Machine-learning estimates, not calculations

ML-estimated r2SCAN+rVV10 predicts that the TiN (001)–LiGaO2 (100) interface (remark: this method failed a lab check: a work of adhesion's change between two substrates) has a work of separation of 1.69 J/m².